## single-layer WS<sub>2</sub>/graphite
ML-r2SCAN+rVV10 results
unrelaxed work of separation: 0.34 J/m²

## single-layer SnS/V(110)
ML-r2SCAN+rVV10 results
unrelaxed work of separation: 4.72 J/m²

## single-layer PbI<sub>2</sub>/TiS<sub>2</sub>
ML-r2SCAN+rVV10 results
unrelaxed work of separation: 0.20 J/m²

## monolayer SnS2 on HfTe2
ML-r2SCAN+rVV10 results
unrelaxed work of separation: 0.21 J/m²